Estimates for ideal, clean interfaces

Pmmn Cu3Sn(021) on Pnma Cr3C2(100) by surrogate r2SCAN+rVV10 -> W_sep 3.15 J/m²